Rough figures, taken from calculations and perturbed at random.

Within the approximate r2SCAN with HSE06 band edges approximation, the hole Schottky barrier for Mo3Si on H-terminated diamond(110) (remark: this method failed its lab check) takes the value about 1.2 eV.
In the approximate r2SCAN with HSE06 band edges description of Zr3V deposited on a-HfO2 (remark: a learned potential made the glass; doubtful), the hole Schottky barrier is about 4.9 eV.
The short answer is that the approximate r2SCAN with HSE06 band edges hole Schottky barrier for a GdB2/β-Ga2O3(010) Schottky junction (remark: this method failed its lab check; 4f levels left out) is 3.6 eV.
The approximate r2SCAN+rVV10 with HSE06 band edges value of the hole Schottky barrier for a TmAu(110) [Pm-3m] contact to Y3Al5O12(110) [Ia-3d] (remark: this method failed a lab check: a barrier's change between two metals on one substrate; 4f levels left out) is about 5.15 eV.
According to approximate r2SCAN with HSE06 band edges, the hole Schottky barrier for Ni3Al on AlN(000-1) (remark: this method failed its lab check) equals about 2.5 eV.
In approximate r2SCAN+rVV10 with HSE06 band edges, the hole Schottky barrier associated with a Ti3InN(111) [Pm-3m] contact to CaF2(111) [Fm-3m] (remark: this method failed a lab check: a barrier's change between two metals on one substrate) is about 7.1 eV.
For P63/mmc Cr2AlC(0001) on P4/nmm NdSF(001) (remark: this method failed a lab check: a barrier's change between two metals on one substrate; 4f levels left out), the approximate r2SCAN+rVV10 with HSE06 band edges hole Schottky barrier is about 2.20 eV.
Entry for Ti3Cu4 on ZnTe(001) (remark: this method failed its lab check): approximate r2SCAN with HSE06 band edges hole Schottky barrier = 1.05 eV.
Note that the approximate r2SCAN+rVV10 with HSE06 band edges hole Schottky barrier for Pnnm Pd2B(010) on Amm2 BaTiO3(010) (remark: this method failed a lab check: a barrier's change between two metals on one substrate) is 3.6 eV.
Turning to Ni deposited on a-SiO2 (remark: a learned potential made the glass; doubtful), the approximate r2SCAN with HSE06 band edges hole Schottky barrier amounts to 4.65 eV.
For crystalline Nb3MoN4 deposited on a-HfO2, interfacial oxygen 7 nm⁻² (remark: a learned potential made the glass; doubtful), the hole Schottky barrier expected from approximate r2SCAN with HSE06 band edges is 2.7 eV.
Our approximate r2SCAN+rVV10 with HSE06 band edges estimate of the hole Schottky barrier for a NbP(103) [I4_1md] contact to YOF(0001) [R-3m] (remark: this method failed a lab check: a barrier's change between two metals on one substrate) is about 4.23 eV.
For a PdZn/AlGaAs2(001) Schottky junction (remark: this method failed its lab check), the approximate r2SCAN with HSE06 band edges hole Schottky barrier is 0.87 eV.
